Formula, Method, Ideal work of separation (unrelaxed) [J m-2]
As(01-12)/1L α-In2Se3 (tetrahedral In down) junction, ML-r2SCAN+rVV10, 0.3
Ni(100)/1L InSe junction, ML-r2SCAN+rVV10, 1.9
Ir(100)/1L HfSe2 junction, ML-r2SCAN+rVV10, 1.5
monolayer α-In2Se3 (tetrahedral In down) on Os(0001), ML-r2SCAN+rVV10, 2.6
PtTe/1L BiOBr junction, ML-r2SCAN+rVV10, 0.2
monolayer BiOBr on IrTe2, ML-r2SCAN+rVV10, 0.2
monolayer WSSe (Se side down) on RhTe2, ML-r2SCAN+rVV10, 0.3
Hf(0001)/1L InSe junction, ML-r2SCAN+rVV10, 4.6